These calculated values have been blurred a little, so none is exact.

[approximate LDA (VASP, on a learned potential's structure, mesh ang: 32)] The segregation energy per defect for the Ir Σ11(113) grain boundary with Si substituted at the tight site is -0.21 eV.
Estimated segregation energy per defect for the C-decorated Ru (10-11) grain boundary (interstitial sites 1 and 2 occupied) (approximate r²SCAN (VASP, on a learned potential's structure, cutoff ev: 450, mesh ang: 32, semicore: True)): about -0.4 eV.
Within approximate DFT (r2SCAN), the segregation energy per defect for a Σ17(410) grain boundary in Cu with S in hole 1 and O for its roomy atom comes to about -0.8 eV.
Our approximate r²SCAN (VASP, on a learned potential's structure, cutoff ev: 450, mesh ang: 32, semicore: True) estimate of the segregation energy per defect for Mo Σ11(332) GB + Mo vacancy (largest-volume site) is about -3.02 eV.
The value we adopt for the approximate DFT (r2SCAN) segregation energy per defect of a Σ5(210) grain boundary in Cu with C at interstitial site 2 (2-fold supercell) is about -1.1 eV.
Approximate r²SCAN (Ansatz, on a learned potential's structure, coarse mesh, relaxed ang: 6.5) segregation energy per defect for the Σ13(134) Ir grain boundary co-doped with C in interstitial position 3, F on the open Ir site and N on the tight Ir site: about -0.9 eV.
Based on approximate DFT (r2SCAN), the segregation energy per defect for a (10-13) GB in Ru with C, O and C interstitials at sites 1, 2 and 3 respectively is estimated at about -0.73 eV.
What does approximate r²SCAN (VASP, on a learned potential's structure, coarse mesh) give for the segregation energy per defect of a Σ11(113) grain boundary in Rh with S for its roomy atom? about -0.8 eV.
The table lists the approximate r²SCAN (VASP, on a learned potential's structure, cutoff ev: 450, mesh ang: 32, semicore: True) segregation energy per defect for a Σ3(112) grain boundary in W with P for its tight atom as -0.5 eV.
The entry for a Σ13(320) grain boundary in Mo with vacancies at both the loose site and the tight site records the approximate r²SCAN (Ansatz, on a learned potential's structure, grain ang: 14, mesh ang: 32) segregation energy per defect as -2.20 eV.
In approximate r²SCAN (Ansatz, relaxing), the segregation energy per defect associated with a Σ9(221) grain boundary in Cu with C in hole 1 and C in hole 2 and C for its roomy atom is about -1.37 eV.
The approximate r²SCAN (VASP, on a learned potential's structure, coarse mesh) data give the segregation energy per defect for a Σ5(310) grain boundary in W with H at interstitial site 1 (2-fold supercell) as about -1.2 eV.
